Predictions of a model fitted to DFT (not simulated directly)

Cmcm SrSn(010) on Fm-3m PbS(100) was studied in ML-r2SCAN+rVV10 (remark: this method failed a lab check), where its work of separation (WoS) equals 0.77 J/m2.

Within ML-r2SCAN+rVV10, α-Mg3Sb2 (0001) on top of tetragonal Sr3Ti2O7 (001) (remark: this method failed a lab check) is found to have a work of separation (WoS) of 1.24 J/m2.